ML-HSE06 with spin–orbit coupling predicts that an In<sub>0.125</sub>Ga<sub>0.875</sub>As<sub>0.625</sub>P<sub>0.375</sub>/In<sub>0.25</sub>Ga<sub>0.75</sub>As<sub>0.6875</sub>Sb<sub>0.3125</sub> heterostructure on a (110) AlAs substrate (remark: this method failed a lab check) has a CBM of In<sub>0.25</sub>Ga<sub>0.75</sub>As<sub>0.6875</sub>Sb<sub>0.3125</sub> relative to In<sub>0.125</sub>Ga<sub>0.875</sub>As<sub>0.625</sub>P<sub>0.375</sub> of -0.12 eV.
ML-r²SCAN with hybrid band edges gives the a-Ta<sub>0.6</sub>Al<sub>0.4</sub>O<sub>2.1</sub>–SiGe interface (remark: a learned potential made the glass; this method failed a lab check) an electron barrier height of 1.31 eV.